compound & space group & case & method & remark & result \\
\hline
a-Ga2Se3 on InP & - & - & ML-r2SCAN with hybrid band edges & a learned potential made the glass; this method failed a lab check & conduction-edge offset (Ga2Se3 relative to InP) 1.3 eV \\
BaMoO6Ta2 & No. 189 & - & ML-HSE06 & - & predicted E_g 2.2 eV \\
β-Al0.75Ga1.25O3/β-In0.25Ga1.75O3 on β-Al0.5Ga1.5O3(010) & - & - & an ML model of a dielectric-dependent hybrid+SOC & this method failed a lab check & valence-band edge of β-Al0.75Ga1.25O3 above that of β-In0.25Ga1.75O3 0.0 eV \\
As2BaSi2 & No. 105 & - & ML-r2SCAN+rVV10 & - & m_h* 0.3 mₑ \\
amorphous Ti46Si32Mg22 oxide & - & - & ML-r²SCAN & a learned potential made the glass & predicted band gap including tail states 3.0 eV \\
a-Sn15.4Ta15.4O69.2 & - & - & ML-r²SCAN & a learned potential made the glass & static relative permittivity 16 \\
Sc4Ir5Al & P4/mmm & Al and Ir on each other's sites, charge: 0 & ML-r²SCAN & - & energy cost of swapping two nearby atoms 2.1 eV \\
CrF8V & No. 12 & - & ML-HSE06 & - & predicted E_g 3.1 eV \\
Fe4GeN2 & No. 63 & - & ML-r²SCAN & - & intrinsic resistivity at 300 K 87 uOhm cm \\
Be3O7PtTi & No. 2 & - & ML-r2SCAN+rVV10 & - & m_h* 2.2 mₑ \\
F6HgPu & No. 225 & - & ML-r²SCAN & - & CBM effective mass 8 mₑ \\
Sc6SnAs2Se3 & P312 & - & ML-r²SCAN & - & predicted E_g 0.0 eV \\